# ML estimates for possibly hypothetical materials

ML-r2SCAN run on LaCu6Al4 (P-6m2) finished: interband ε2 (0.75 eV) = 56